Estimates for ideal, clean interfaces

According to ML-estimated r2SCAN+rVV10, a film of hexagonal Ru(0001) on cubic ZnS(110) (remark: this method failed a lab check: work of separation) has a work of separation of 1.86 J/m².

At the ML-estimated r2SCAN+rVV10 level, La(001) on a NbN(110) substrate (remark: this method has passed no lab check, and failed one on pairs that react) shows a work of separation of 3.08 J/m².